| Compound | Space group | Case | Theory | Remark | (0/−1) level relative to the valence band maximum [eV] |
|---|---|---|---|---|---|
| monoclinic La2Pd2O7 | C2/m | N_O defect | ML-r²SCAN with HSE06 band edges | further charges may be stable | 1.9 |